ML-r2SCAN with spin–orbit coupling predicts that CuMg$_{3}$Te$_{4}$ [P$\bar{4}$3m] has a valence spin splitting of 0.52 meV.